formula & method & remark & electron barrier [eV] \\
\hline
Au(100)–monolayer α-In₂Se₃ (tetrahedral In down) interface & ML-r2SCAN+rVV10 with HSE06 band edges & this method failed a lab check & 0.42 \\
monolayer BiOBr on Pt(111) & ML-r2SCAN+rVV10 with HSE06 band edges & this method failed a lab check & 0.19 \\
RhTe₂–monolayer PdS₂ interface & ML-r2SCAN+rVV10 with HSE06 band edges & this method failed a lab check & 0.96 \\
monolayer WSe2 on NiTe2 & ML-r2SCAN+rVV10 with HSE06 band edges & this method failed a lab check & 1.06 \\
monolayer GaSe on PdTe2 & ML-r2SCAN+rVV10 with HSE06 band edges & this method failed a lab check & 1.32 \\
Os(10-10)–monolayer antimonene interface & ML-r2SCAN+rVV10 with HSE06 band edges & this method failed a lab check & 1.01 \\
Os(10-10)–monolayer WSi₂N₄ interface & ML-r2SCAN+rVV10 with HSE06 band edges & this method failed a lab check & 1.12 \\
HfTe₂–monolayer antimonene interface & ML-r2SCAN+rVV10 with HSE06 band edges & this method failed a lab check & 1.39 \\
Pb(100)–monolayer Sb₂Te₃ interface & ML-r2SCAN+rVV10 with HSE06 band edges & this method failed a lab check & -0.22 \\
TiN(100)–monolayer TiS₃ interface & ML-r2SCAN+rVV10 with HSE06 band edges & this method failed a lab check & 0.08 \\
monolayer WSSe (S side down) on Zn(0001) & ML-r2SCAN+rVV10 with HSE06 band edges & this method failed a lab check & 0.37 \\
Y(0001)–monolayer WS₂ interface & ML-r2SCAN+rVV10 with HSE06 band edges & this method failed a lab check & 0.57 \\
Zn(10-10)–monolayer WSSe (Se side down) interface & ML-r2SCAN+rVV10 with HSE06 band edges & this method failed a lab check & 1.03 \\
Ru(11-20)–monolayer Bi₂Se₃ interface & ML-r2SCAN+rVV10 with HSE06 band edges & this method failed a lab check & -0.45 \\
NiTe₂–monolayer InSe interface & ML-r2SCAN+rVV10 with HSE06 band edges & this method failed a lab check & 0.55 \\
Hf(0001)–monolayer PtTe₂ interface & ML-r2SCAN+rVV10 with HSE06 band edges & this method failed a lab check & 1.01 \\